Neural-network predictions for real and hypothetical materials (not simulated directly):

When the tetragonal Cu2ZnGeS4(001)/tetragonal BiOF(001) heterointerface is calculated with ML-r2SCAN+rVV10 with HSE06 band edges, the valence offset (film less substrate) is 2.7 eV.

When the monoclinic V2O5(001)/cubic BaF2(110) heterointerface is calculated with ML-r2SCAN+rVV10 with HSE06 band edges, the valence offset (film less substrate) is -0.9 eV.

When Ag3Zr on an amorphous HfSiO4 substrate is calculated with ML-r2SCAN (remark: a learned potential made the glass), the unrelaxed work of separation is 0.7 J/m².

When an arsenic-site vacancy (V_As) in Ca6Sb2AsP (P21/c) is calculated with ML-r2SCAN+rVV10 with HSE06 band edges (remark: further charges may be stable), the transition level above valence band (+1/0) is 1.6 eV.

When the β-(In0.125Ga0.875)2O3/β-Al0.25In0.25Ga1.5O3 heterojunction on a (001) β-Al0.5Ga1.5O3 substrate is calculated with an ML model of a dielectric-dependent hybrid+SOC (remark: this method failed a lab check), the electron barrier from the first layer into the second is 0.2 eV.

We ran ML-r2SCAN+rVV10 with HSE06 band edges on Ia-3 Mg3P2(110) on P3121 BaZnO2(10-10), fit 4 and found that its valence offset (film less substrate) is 1.6 eV.

We ran ML-r2SCAN on Bi9Si6O26 (P1) (at T = 300 K) and found that its isotopically pure lattice thermal conductivity is 1.1 W/(m K).

When a tetragonal ZrO2(101)/stannite Cu2CdSnTe4(001) junction is calculated with ML-r2SCAN+rVV10 (remark: this method failed a lab check), the work of separation is 0.5 J/m².